Formula  Space group  Method  Plasma frequency [eV]
V5Zn4  I4/mmm  ML-DFT (r2SCAN)  2.84